Calculated results with some random noise added

compound; symmetry; case; method; remark; result
ferroelectric orthorhombic HfO2; -; nearest-neighbour configuration of Mg occupying one Hf site and a vacancy on the O sublattice; approximate HSE06; -; pair binding energy at total charge -2 -0.09 eV
crystalline InGaZnO4, with Ga and Zn ordered in rows; -; nearest-neighbour pair of Sn substituting for Ga and the F interstitial; approximate HSE06; F_i can rearrange into a lower defect; binding energy (positive if they attract) (Sn_Ga(+1) + F_i(0) → Sn_Ga–F_i(+1)) 0.77 eV
quartz-type GeO2; -; P_Ge-Si_Ge pair; approximate HSE06; -; binding energy in the neutral charge state 0.25 eV
4H-SiC; -; Cl_C-P_C complex; approximate HSE06; -; binding energy in the neutral charge state 0.76 eV
wurtzite AlN; -; B_Al substitutional defect and a vacant N site on neighbouring sites; approximate HSE06; B_Al–v_N can rearrange into a lower defect; fixed-charge binding energy (q = +2) 1.88 eV
beta-Si3N4; -; 1NN complex of a vacancy left by a missing N atom with a single Si vacancy; approximate HSE06; v_Si can rearrange into a lower defect; association energy for v_N(+1) + v_Si(-1) → v_N–v_Si(0) 3.18 eV
tetragonal rutile SnO2; -; Ga_Sn-Sb_Sn complex; approximate HSE06; -; binding energy (positive if they attract) (between neutral defects) 3.08 eV
HfZrO4; Pc; substitutional C on the O sublattice paired with Mg replacing a Hf atom, an ordered alloy; approximate HSE06; -; defect-pair binding energy for C_O(0) + Mg_Hf(-2) → C_O–Mg_Hf(-2) 0.2 eV
wurtzite GaN; -; S substituting for N paired with substitutional P on the N site at nearest-neighbour distance; approximate HSE06; -; binding energy, neutral complex from neutral partners -0.21 eV
zinc-blende GaP; -; Mg atom occupying a Ga site next to a P vacancy; approximate HSE06; v_P can rearrange into a lower defect; binding energy (attraction positive) for Mg_Ga(-1) + v_P(-1) → Mg_Ga–v_P(-2) 0.2 eV
monoclinic ZrO2; P21/c; complex of one C atom in place of a host O atom and a single Ti atom replacing Zr at nearest-neighbour separation; approximate HSE06; "the host may rearrange around C_O–Ti_Zr(+6); C_O–Ti_Zr(+6) may not be converged; C_O(+6) may not be converged"; association energy for C_O(+6) + Ti_Zr(0) → C_O–Ti_Zr(+6) 1.3 eV
zinc-blende GaAs; -; interstitial H atom next to one B atom in place of a host Ga atom; approximate HSE06; -; binding energy (positive if they attract) (between neutral defects) 0.7 eV
silicon; -; C occupying one Si site immediately neighbouring the As_Si substitutional defect; approximate HSE06; -; association energy for As_Si(+1) + C_Si(0) + e⁻ → As_Si–C_Si(0) -0.31 eV
c-In2O3; -; Zr_In-H_i complex; approximate HSE06; -; complex binding energy, Zr_In(+1) + H_i(+1) → Zr_In–H_i(+2) -0.79 eV
β-Ga2O3; -; nearest-neighbour pair of substitutional Be on the Ga site and substitutional C on the O site; approximate HSE06; -; binding energy (positive if they attract) (Be_Ga(-1) + C_O(0) → Be_Ga–C_O(-1)) -0.35 eV
alpha-Al2O3; R-3c; substitutional Si on the Al sublattice beside Hf on the Al site; approximate HSE06; "Hf_Al–Si_Al(-4) can rearrange into a lower defect; some electrons of Hf_Al–Si_Al(-4) may be the host's own; some electrons of Si_Al(-3) may be the host's own"; binding energy of the -4 complex 2.11 eV
alpha-quartz SiO2; -; Hf on Si's site next to N on O's site; approximate HSE06; -; reaction energy gain for Hf_Si(0) + N_O(+1) → Hf_Si–N_O(+1) 0.69 eV
zinc-blende InP; -; O on the P sublattice immediately neighbouring N at a site normally held by P; approximate HSE06; -; binding energy at E_F = the valence band's top -0.27 eV
Ge-I; -; N on Ge's site next to a vacancy of Ge; approximate HSE06; -; energy lowering upon pairing, N_Ge(+1) + v_Ge(-1) → N_Ge–v_Ge(0) 1.87 eV
diamond (C); -; Sn on C's site next to interstitial H; approximate HSE06; -; binding energy at E_F = the conduction band's bottom -0.31 eV
2H-WS2; P63/mmc; Cl on S's site next to O on S's site; approximate HSE06; -; energy gain upon Cl_S(0) + O_S(0) → Cl_S–O_S(0) 0.27 eV
molybdenite (MoS2); P63/mmc; W replacing a Mo atom paired with a S vacancy; approximate HSE06; -; stabilization energy of the pair in W_Mo(0) + v_S(0) → W_Mo–v_S(0) 0.11 eV
rutile TiO2; -; Al in place of one Ti atom next to a missing O atom; approximate HSE06; sensitive to the host's soft mode; pair binding energy for a Fermi level at the host's own trapped hole's level -0.09 eV
cubic BN; -; Be on B's site next to O on N's site; approximate HSE06; -; neutral complex dissociation energy 6.96 eV